These calculated values have been blurred a little, so none is exact.

In approximate r2SCAN+rVV10 with HSE06 band edges, the valence offset (film less substrate) associated with Pnma Ca2Ge(011) on Cmcm Ta3N5(001) is about 2.6 eV.
With approximate HSE06, the binding energy (positive if they attract) (between neutral defects) for V_{In}-Hᵢ in cubic In₂O₃ is about 1.56 eV.
Within approximate r2SCAN, the free energy of segregation to grain boundaries for Rh alloyed with Ge (T = 850 K) comes to about -0.4 eV.
The segregation energy per defect that approximate r2SCAN (VASP, on a learned potential's structure, cutoff ev: 450, mesh ang: 32, semicore: True) assigns to the Ru (112̄2) GB with interstitial S (site 1) and two Ru vacancies (loose and tight sites) is -1.87 eV.
The value we adopt for the approximate HSE06 segregation energy (from the interior of In0.25Ga0.75N) of O in place of N at the interface of In0.25Ga0.75N on GaN(0001) (2.85×10¹⁴ per cm²) is 0.03 eV.
For diffusion of Al-site Zr via Al vacancies in fcc Al, the vacancy formation energy at the approximate r2SCAN level of theory is 0.88 eV.
In this work, the conduction offset (film less substrate) for trigonal La₂O₃(011̄1) with a Sb₂Te₃(0001) overlayer at the approximate r2SCAN+rVV10 with HSE06 band edges level is -4.0 eV.
